{"formula": "Cu2MgSi3Zn4", "sg": "#115", "xc": "ML-DFT-r2SCAN", "ω_p [eV]": 5.05}
{"formula": "AlFe56In3Mg3Zn", "sg": "#160", "xc": "ML-DFT-r2SCAN", "ω_p [eV]": 3.52}
{"formula": "Eu2Ge3Ni", "sg": "#69", "xc": "ML-DFT-r2SCAN", "ω_p [eV]": 2.37}
{"formula": "In3C2", "sg": "Pmmm", "xc": "ML-DFT-r2SCAN", "ω_p [eV]": 5.61}